Estimated by a model fitted to DFT

L12 VIr₃(111)/hexagonal Ti₂GaC(0001) was studied in ML-estimated r2SCAN+rVV10, where its separation work equals 5.75 J/m2. Within ML-estimated r2SCAN+rVV10, monoclinic MoO₂(101̄)/trigonal Ta₂C(011̄1) is found to have a separation work of 3.03 J/m2. Within ML-estimated r2SCAN+rVV10, I41md NbP(001) on I-42d CuAlTe2(110) (remark: this method failed a lab check: work of separation) is found to have a separation work of 2.31 J/m2. Within ML-estimated r2SCAN+rVV10, cubic V₃Sb(110)/L10 NbIr(110) is found to have a separation work of 5.24 J/m2.